Estimated by a model fitted to DFT

Calculations on Ca3WO6(010) grown on InSb(110) with ML-r²SCAN+rVV10 yield a work of interfacial separation of 0.73 J/m². With ML-r²SCAN+rVV10, we obtain for YH2(110) grown on V2C(110) a work of interfacial separation of 3.05 J/m². Calculations on Ir2P(110) grown on RuB2(110) with ML-r²SCAN+rVV10 yield a work of interfacial separation of 4.07 J/m². Calculations on VH2(110) grown on Al5C3N(0001) with ML-r²SCAN+rVV10 (remark: this method failed a lab check: work of separation) yield a work of interfacial separation of 1.96 J/m². Calculations on Nb3Sn(111) grown on LaCu2(0001) with ML-r²SCAN+rVV10 yield a work of interfacial separation of 3.67 J/m². Calculations on MnP-type PtSi(111) covered by Sr(111) with ML-r²SCAN+rVV10 (remark: this method has passed no lab check, and failed one on pairs that react) yield a work of separation (WoS) of 2.26 J/m². Calculations on TaSe3(10-1) grown on FeNi(001) with ML-r²SCAN+rVV10 yield a work of interfacial separation of 1.48 J/m². With ML-r²SCAN+rVV10, we obtain for VFeSb(100) grown on MgS(100) a work of interfacial separation of 1.18 J/m². Calculations on TlBr(100) grown on SrMg2Sb2(0001) with ML-r²SCAN+rVV10 yield a work of interfacial separation of 0.41 J/m². With ML-r²SCAN+rVV10, we obtain for Ti-terminated 211 MAX-type Ti2SnC(0001) covered by Ga(010) (remark: this method has passed no lab check, and failed one on pairs that react) a work of separation (WoS) of 3.58 J/m². Calculations on Cmcm YGe(001) on Cmc21 Ag5SbS4(010) with ML-r²SCAN+rVV10 (remark: this method failed a lab check: work of separation) yield a work of interfacial separation of 1.69 J/m². With ML-r²SCAN+rVV10, we obtain for Ag(100) grown on Cu2O(110) (remark: this method failed a lab check: work of separation) a work of interfacial separation of 1.8 J/m². Calculations on Si2N2O(110) grown on Sr3BiN(110) with ML-r²SCAN+rVV10 yield a work of interfacial separation of 1.78 J/m². With ML-r²SCAN+rVV10, we obtain for ZrO2(110) (polar orthorhombic hafnia type) covered by Pt3Sn(111) (remark: this method failed a lab check: a work of adhesion's change between two substrates) a work of separation (WoS) of 1.47 J/m². Calculations on P42/mnm TaO2(100) on P63/mcm Ta5N6(0001) with ML-r²SCAN+rVV10 yield a work of interfacial separation of 2.24 J/m². With ML-r²SCAN+rVV10, we obtain for I-42d AgInS2(101) on I4/mmm KrF2(112) a work of interfacial separation of 1.1 J/m². Calculations on cubic C(110) grown on BaO2(110) with ML-r²SCAN+rVV10 yield a work of interfacial separation of 0.68 J/m². With ML-r²SCAN+rVV10, we obtain for NiSi2(110) grown on Mo2B(101) a work of interfacial separation of 4.19 J/m². With ML-r²SCAN+rVV10, we obtain for Ta2GaC(0001) grown on Ag(110) a work of interfacial separation of 3.13 J/m². Calculations on Co2Si(100) grown on RbCl(110) with ML-r²SCAN+rVV10 (remark: this method failed a lab check: work of separation) yield a work of interfacial separation of 0.61 J/m². Calculations on YbHg(111) grown on Ru2B3(10-11) with ML-r²SCAN+rVV10 yield a work of interfacial separation of 2.57 J/m². With ML-r²SCAN+rVV10, we obtain for VIr3(100) grown on SrHg(100) a work of interfacial separation of 3.32 J/m². Calculations on Cs(111) grown on Ga(100) with ML-r²SCAN+rVV10 yield a work of interfacial separation of 0.96 J/m². With ML-r²SCAN+rVV10, we obtain for V3B2(110) grown on AgBr(100) (remark: this method failed a lab check: work of separation) a work of interfacial separation of 2.42 J/m². With ML-r²SCAN+rVV10, we obtain for Co2B(110) grown on Cu2ZnSiS4(010) (remark: this method failed a lab check: work of separation) a work of interfacial separation of 1.75 J/m². Calculations on MgAu(111) grown on tetragonal BaTiO3(110) with ML-r²SCAN+rVV10 (remark: this method failed a lab check: work of separation) yield a work of interfacial separation of 1.32 J/m². With ML-r²SCAN+rVV10, we obtain for NbIr(110) grown on CaF2(111) (remark: this method failed a lab check: work of separation) a work of interfacial separation of 0.8 J/m². With ML-r²SCAN+rVV10, we obtain for CoCr2O4(100) grown on CuSbS2(001) a work of interfacial separation of 1.14 J/m². Calculations on LaInO3(100) grown on YScO3(001) with ML-r²SCAN+rVV10 yield a work of interfacial separation of 2.7 J/m². With ML-r²SCAN+rVV10, we obtain for V3Sn(100) grown on Pt2Ge(10-11) a work of interfacial separation of 4.03 J/m². With ML-r²SCAN+rVV10, we obtain for Pbam PbZrO3(001) on Fm-3m GeTe(100) a work of interfacial separation of 0.79 J/m². Calculations on Re(0001) on Si-ended Ti3SiC2(0001) (312 MAX structure) with ML-r²SCAN+rVV10 (remark: this method has passed no lab check, and failed one on pairs that react) yield a work of separation (WoS) of 4.56 J/m².